Estimates, from a fitted model

For each compound: ML-estimated band gap [electron volts]; ML-estimated enthalpy of formation [eV atom⁻¹]; ML-estimated atomic volume [Å³]; ML-estimated Debye temperature θ_D [K]; ML-estimated bulk modulus [gigapascals]
B$_{0.9}$Ga$_{0.1}$As$_{0.2}$Sb$_{0.8}$ is 1.30, 0.10, 17.8, 450, 108
Na0.585Zn1.1Cu1.365Sn0.96Se4 is 1.28, -0.59, 24, 220, 48.9
CsY(WO$_{3}$)$_{2}$ is 0.84, -2.5, 13.6, 380, 155
HfV$_{2}$H$_{4}$O$_{9}$ is 3.06, -2.1, 11.5, 360, 48.3
NaNd$_{2}$TaO$_{6}$ is 4.46, -3.3, 13.6, 380, 108
Ca$_{3}$MgNb$_{2}$O$_{9}$ is 3.99, -3.2, 12.0, 560, 144
Al2S1.71Se1.29 is 3.58, -1.3, 23, 300, 35.9
FeCuS$_{0.8}$Se$_{1.2}$ is 0.25, -0.41, 19.7, 250, 59